Estimated by a model fitted to DFT

{"compound": "Pm-3m LuPd(111) on Fm-3m ThGe(100)", "method": "estimated r2SCAN+rVV10", "work of separation [J/m²]": 2.2}
{"compound": "orthorhombic Nb2C(100) on a zircon-type GdVO4(100) substrate", "method": "estimated r2SCAN+rVV10", "remark": "this method failed a lab check: work of separation", "work of separation [J/m²]": 2}